tetragonal CaPaO₂N in I4/mcm, no. 140, vacancy-mediated O self-diffusion, ion charge: -2, path: the easiest; ML-HSE06 on a learned potential's paths; migration barrier E_m: 0.7 eV
orthorhombic HoBiTe₃ in Pnma, no. 62; ML-r2SCAN+rVV10 (remark: 4f levels left out); estimated VBM–CBM gap: 1.1 eV
H2Si2O3 in P321, (11-21) surface; ML-DFT-r2SCAN; HCOO adsorption energy (r2SCAN): -0.4 eV
monoclinic TcTeBr₃Cl₂F₃ in Pc, no. 7; ML-r2SCAN+rVV10; CBM effective mass: 15 m_0